These calculated values have been blurred a little, so none is exact

According to approximate hybrid DFT (HSE06), Sr on Hf's site next to a vacancy of O in HfO2 [Pca21] (remark: the host may rearrange around Sr_Hf–v_O(+2)) has an association energy ((Sr_Hf-V_O)[2+] formed from Sr_Hf[0] + V_O[2+], positive means attraction) of 1.02 eV.
At the approximate hybrid DFT (HSE06) level, Be on Si's site next to interstitial F in 4H-SiC [P63mc] (remark: the host may rearrange around Be_Si–F_i(+1); Be_Si–F_i can rearrange into a lower defect) shows an association energy ((Be_Si-F_i)[1+] formed from Be_Si[0] + F_i[1+], positive means attraction) of 2.78 eV.